magnesium sulphate [F-43m, no. 216] by ML-r2SCAN => energy separation between the two lowest conduction bands 2.36 eV
Ag4 Br12 Pd1 Pt1 Rb2 Sc2 [P-1, no. 2] by ML-r²SCAN+rVV10 => energy separation between the two lowest conduction bands 0.98 eV